Surrogate-model predictions

Crystal  Theory  Remark  Work of separation [J m-2]
Fm-3m YH2(111) on F-43m GaN(100)  ML-r²SCAN+rVV10  this method failed a lab check: work of separation  3.18
film of RuAl(110) [Pm-3m] on ZnRh2O4(110) [Fd-3m]  ML-r²SCAN+rVV10  this method failed a lab check: work of separation  3.21
film of ZrPtGe(001) [Pnma] on TiAl(001) [P4/mmm]  ML-r²SCAN+rVV10  -  4.37
film of Ti2AlN(0001) [P63/mmc] on TeO3(01-12) [R-3c]  ML-r²SCAN+rVV10  this method failed a lab check: work of separation  10.65
film of Zr2InN(0001) [P63/mmc] on Nb3B2(111) [P4/mbm]  ML-r²SCAN+rVV10  -  4.39
film of YSi(001) [Cmcm] on ZrRh3(100) [Pm-3m]  ML-r²SCAN+rVV10  -  4.13
film of PdCoO2(01-12) [R-3m] on BaBiO3(10-1) [C2/m]  ML-r²SCAN+rVV10  this method failed a lab check: work of separation  1.53
film of MoSi2(001) [I4/mmm] on BaTiO3(100) [P4mm]  ML-r²SCAN+rVV10  this method failed a lab check: work of separation  1.65